Estimated by a model fitted to DFT

tetragonal Mo$_3$B$_2$ (100) on a ZrSi2-type HfGe$_2$ (010) substrate by ML-estimated r2SCAN+rVV10 => work of separation 3.79 J/m²
P63/mcm Y5Si3(10-10) on I4/mmm TiAl3(101) by ML-estimated r2SCAN+rVV10 => work of separation 2.62 J/m²
TaN (11$\bar{2}$0) [P$\bar{6}$2m] on a tetragonal SnF$_4$ (001) substrate by ML-estimated r2SCAN+rVV10 (remark: this method failed a lab check: work of separation) => work of separation 0.32 J/m²
tetragonal SnO$_2$ (100) on a tetragonal Ag$_2$BaGeS$_4$ (001) substrate by ML-estimated r2SCAN+rVV10 => work of separation 0.79 J/m²
trigonal CaCd$_2$As$_2$ (0001) on a cubic AlP (111)A substrate by ML-estimated r2SCAN+rVV10 => work of separation 0.9 J/m²
D03 Fe$_3$Al (100) on a CsCl-type SmRh (100) substrate by ML-estimated r2SCAN+rVV10 => work of separation 4.25 J/m²
AlB2-type YSi$_2$ (10$\bar{1}$0) on a rhombohedral MoB$_2$ (01$\bar{1}$2) substrate by ML-estimated r2SCAN+rVV10 => work of separation 2.87 J/m²
A15 Cr$_3$Si (111) on a cubic GaN (100) substrate by ML-estimated r2SCAN+rVV10 (remark: this method failed a lab check: work of separation) => work of separation 4.7 J/m²
tetragonal GeO$_2$ (110) on a delafossite CuCrO$_2$ (01$\bar{1}$2) substrate by ML-estimated r2SCAN+rVV10 => work of separation 1.99 J/m²
Pm-3m VTc(110) on R-3c TeO3(12-32) by ML-estimated r2SCAN+rVV10 (remark: this method failed a lab check: work of separation) => work of separation 5.32 J/m²
F-43m CdSe(111)A on P-3m1 BaMg2As2(0001) by ML-estimated r2SCAN+rVV10 => work of separation 0.91 J/m²
hexagonal AuSn (0001) on a trigonal Sc$_2$C (10$\bar{1}$0) substrate by ML-estimated r2SCAN+rVV10 => work of separation 3.15 J/m²